Zn41Mg9O50 glass / ML-r2SCAN (remark: a learned potential made the glass) / static k value 11.4
Ca3Al15Ru2 intermetallic (space group #5) / ML-r2SCAN / shear modulus 54 GPa
stack of two PbAs2Te4 monolayers / ML-r2SCAN+rVV10 (remark: this method failed a lab check) / separation energy per unit area 0.342 J m-2
Ru2PdPt8 intermetallic (space group #12) / ML-r2SCAN / Drude plasma energy ħΩ_p 4.21 eV
Zr22.1Lu16O49.6N12.4 glass / ML-r2SCAN+rVV10 (remark: a learned potential made the glass) / mass density 7.14 g/cc
La2Ni3 contact to β-Ga2O3(001) / ML-r2SCAN with HSE06 band edges (remark: this method failed a lab check) / n-type Schottky barrier -0.09 eV
P21/c SrNb2O6(010)/Ia-3 La2O3(110) / ML-r2SCAN+rVV10 with HSE06 band edges / barrier height for holes going from the film to the substrate -0.78 eV
KBaTiTaO6 (space group #160) / ML-r2SCAN / static dielectric constant 60.0
ordered Zn0.75Mg0.25Te (space group #121), Zn-on-Te antisite defect (ZnTe) / ML-HSE06 (remark: further charges may be stable) / (+1/0) CTL above the VBM 1.10 eV
AlGe2As (space group #122) / ML-r2SCAN / bulk modulus B0 68 GPa
La2Cu5Te12Au5 (space group R3) / ML-r2SCAN+rVV10 / shear modulus 15.3 GPa
Si0.15625Ge0.84375/In0.875Al0.125P0.8125Sb0.1875 on Ge(001) / ML-HSE06 + spin-orbit coupling (remark: this method failed a lab check) / barrier height for holes going from the first layer to the second layer 0.29 eV
TiNi5Zn4 intermetallic (space group #123) / ML-r2SCAN / formation energy from the elements -0.28 eV/atom
EuY4B5Mo5 (110) (space group #111) / ML-RPBE / RPBE-calculated oxygen adsorption energy ΔE_O* -2.70 eV
SrY2Os3Si9 (strontium yttrium osmium silicide) (space group #42), neutral Y monovacancy (VY), Y-rich / ML-r2SCAN / formation energy E_f 5.04 eV
La3Ag3Al2 intermetallic (space group #11) / ML-r2SCAN / Drude plasma energy ħΩ_p 2.33 eV
Er2HfNi2 intermetallic (space group #2) / ML-r2SCAN / bulk modulus B0 87 GPa
stack of two NaW2O2Cl6 monolayers / ML-r2SCAN+rVV10 (remark: this method failed a lab check) / separation energy per unit area 0.236 J m-2
ZrZn6Ag4SnO12 (space group Pm), interstitial Zr / ML-r2SCAN with HSE06 band edges (remark: further charges may be stable) / (+1/0) CTL above the VBM 1.86 eV
Hf2WRu5B2 (hafnium tungsten ruthenium boride) (space group #127) / ML-r2SCAN / Drude plasma energy ħΩ_p 2.58 eV
Pt(001) on YF3(001) / ML-r2SCAN+rVV10 with HSE06 band edges / n-type Schottky barrier 5.38 eV
a-B0.9As0.1O1.5/4H-SiC stack / ML-r2SCAN with hybrid band edges (remark: a learned potential made the glass; this method failed a lab check) / barrier height for electrons going from the semiconductor to the insulator 3.28 eV
ordered BiPd2Se0.25S0.75 (space group #187) / ML-r2SCAN / bulk modulus B0 101 GPa
potassium pentafluorotellurate(IV) (space group #157) / ML-r2SCAN+rVV10 / electron effective mass m* 1.36 mₑ
I4/mcm CoSn2(110)/P-3m1 Mg3Nb6O11(10-10), lattice match 2 / ML-r2SCAN+rVV10 (remark: this method failed a lab check) / work of separation per unit area 1.55 J m-2
MgGeTe2 (space group #164) / ML-r2SCAN / electron effective mass m* 0.228 mₑ
Y18Hf6Mn3Pd7C4 (01-18) (space group #166) / an ML model of the study of adsorption in HSE06+D4 (starting from r2SCAN's structures) / HSE06+D4 adsorption energy of fluorine -3.30 eV
NaLiMgAlBTe5 (space group #20) / ML-r2SCAN+rVV10 / bulk modulus B0 29.2 GPa
amorphous Co83N17 at 2.402 g/cm³ / ML-r2SCAN (remark: a learned potential made the glass) / static k value 14.9
Y2Co3Ir intermetallic (space group #212), (310) slab / ML-r2SCAN / work function Φ 3.38 eV
Sc7C3N2Cl4 (space group Cc) / ML-HSE06 / estimated energy gap 0.00 eV
Ca2CuGa6 intermetallic (space group #164) / ML-r2SCAN / Drude plasma energy ħΩ_p 5.53 eV